Values estimated by a neural network for real and hypothetical materials

Cl1 La1 O2 Pb1 (I4mm, No. 107) | ML-r2SCAN+rVV10 and r2SCAN | binding energy of the hole polaron: 175 meV
ScIr$_2$Mg$_9$ intermetallic (R$\bar{3}$m, No. 166) | ML-r2SCAN | ρλ product along the best axis: 17.2 ×10⁻¹⁶ Ω m²